Estimates, from a fitted model

Columns: ML-estimated band-gap energy [eV]; ML-estimated melting point [K]
Hf2TmBa6PO14, 4.7, 2200
NaTmTe4O10, 3.9, 1100
ZnSb2Se4, 1.1, 850
Ca3Si0.9Ge0.1O, 0.8, 1800
GaSbS4, 2.5, 940
Gd2Fe0.95Co0.05CrS6, 0.70, 1500
Ca0.1TeCd0.9, 1.7, 1200
Ge0.6Sn0.4O2, 4.1, 1700
ScAg3S3, 1.5, 1200
Nb4Li2S11, 1.0, 1300
MgCaBH3P2O10, 7.9, 1100
Ti0.8Mg0.2O2, 3.1, 1900
GeHg4Se6, 0.9, 950
Ir2SnS5, 1.2, 1500
Ti3NiZnCaO9, 2.5, 1800
BaPrLiS3 [Pnma], 3.0, 1700